## non-crystalline Si0.61Al0.21Ta0.14La0.04O1.94
ML-r²SCAN results
remark: a learned potential made the glass
estimated gap with tail states: 3.9 eV

## amorphous S oxynitride with 40% N
ML-HSE results
remark: a learned potential made the glass
estimated gap with tail states: 3.9 eV

## non-crystalline magnesium silicon strontium oxynitride (Si/(Mg+Si+Sr) = 0.45, Sr/(Mg+Si+Sr) = 0.08, N/(N+O) = 0.25)
ML-HSE results
remark: a learned potential made the glass
estimated gap with tail states: 4.2 eV

## amorphous Sb71Ta19Ti10 oxide
ML-r²SCAN results
remark: a learned potential made the glass
estimated gap with tail states: 2.7 eV

## non-crystalline Ge0.1As0.11Sb0.16Se0.63
ML-HSE results
remark: a learned potential made the glass
estimated gap without tail states: 2.2 eV

## amorphous Al80Sc8Y7Si5 oxide
ML-HSE results
remark: a learned potential made the glass
estimated gap with tail states: 5.4 eV

## non-crystalline silicon titanium tantalum oxynitride (Ti/(Si+Ti+Ta) = 0.12, Ta/(Si+Ti+Ta) = 0.09, N/(N+O) = 0.21)
ML-r²SCAN results
remark: a learned potential made the glass
estimated gap with tail states: 2.2 eV

## amorphous Ta51Si36Al13 oxide
ML-HSE results
remark: a learned potential made the glass
estimated gap with tail states: 4.9 eV

## non-crystalline Si0.08As0.21S0.71
ML-HSE results
remark: a learned potential made the glass
estimated gap without tail states: 3.0 eV

## non-crystalline Ge0.35Si0.05As0.08Se0.52
ML-r²SCAN+D3 results
remark: a learned potential made the glass
estimated gap without tail states: 1.6 eV

## amorphous Si64Al33Y3 oxide
ML-HSE results
remark: a learned potential made the glass
estimated gap with tail states: 5.9 eV

## non-crystalline silicon aluminum titanium oxynitride (Al/(Si+Al+Ti) = 0.27, Ti/(Si+Al+Ti) = 0.05, N/(N+O) = 0.17)
ML-r²SCAN results
remark: a learned potential made the glass
estimated gap with tail states: 2.6 eV

## non-crystalline Mg0.44Te0.3Al0.26O1.43
ML-HSE results
remark: a learned potential made the glass
estimated gap with tail states: 4.2 eV

## non-crystalline Ge0.2Te0.6Se0.14S0.06
ML-HSE results
remark: a learned potential made the glass
estimated gap without tail states: 1.5 eV

## non-crystalline Ga0.05Si0.18Te0.7Se0.07
ML-r²SCAN+D3 results
remark: a learned potential made the glass
estimated gap without tail states: 1.1 eV

## non-crystalline Si0.87Y0.07Al0.06O1.94
ML-HSE results
remark: a learned potential made the glass
estimated gap with tail states: 6.2 eV

## non-crystalline Si0.52Sc0.48O1.76
ML-r²SCAN results
remark: a learned potential made the glass
estimated gap with tail states: 4.3 eV

## non-crystalline gallium magnesium oxynitride (Mg/(Ga+Mg) = 0.49, N/(N+O) = 0.36)
ML-r²SCAN results
remark: a learned potential made the glass
estimated gap with tail states: 2.3 eV

## amorphous Ga82Al12Ti6 oxide
ML-r²SCAN results
remark: a learned potential made the glass
estimated gap with tail states: 3.2 eV

## amorphous Y59Si41 oxynitride with 14% N
ML-r²SCAN results
remark: a learned potential made the glass
estimated gap with tail states: 3.8 eV

## non-crystalline yttrium tellurium oxynitride (Te/(Y+Te) = 0.44, N/(N+O) = 0.1)
ML-HSE results
remark: a learned potential made the glass
estimated gap with tail states: 3.6 eV

## amorphous Al52La25Si23 oxide
ML-r²SCAN results
remark: a learned potential made the glass
estimated gap with tail states: 4.3 eV

## non-crystalline Si0.26As0.12Sb0.14Te0.3S0.18
ML-HSE results
remark: a learned potential made the glass
estimated gap without tail states: 1.8 eV

## non-crystalline As0.35Se0.08S0.57
ML-HSE results
remark: a learned potential made the glass
estimated gap without tail states: 2.7 eV

## amorphous Al53Y29Sc9Si9 oxide
ML-r²SCAN results
remark: a learned potential made the glass
estimated gap with tail states: 4.3 eV

## non-crystalline Ge0.21Sb0.22Te0.57
ML-HSE results
remark: a learned potential made the glass
estimated gap without tail states: 1.2 eV

## non-crystalline Si0.76Mg0.24O1.76
ML-r²SCAN results
remark: a learned potential made the glass
estimated gap with tail states: 4.5 eV

## non-crystalline Ge0.06As0.33Te0.43S0.18
ML-r²SCAN+D3 results
remark: a learned potential made the glass
estimated gap without tail states: 1.2 eV

## amorphous Al53La24Si23 oxide
ML-r²SCAN results
remark: a learned potential made the glass
estimated gap with tail states: 4.3 eV

## non-crystalline Si0.67Al0.2Ti0.13O1.9
ML-r²SCAN results
remark: a learned potential made the glass
estimated gap with tail states: 3.2 eV

## non-crystalline La0.48Al0.34Si0.1Ta0.08O1.63
ML-r²SCAN results
remark: a learned potential made the glass
estimated gap with tail states: 4.3 eV

## non-crystalline Si0.77Al0.2Ti0.03O1.9
ML-r²SCAN results
remark: a learned potential made the glass
estimated gap with tail states: 3.7 eV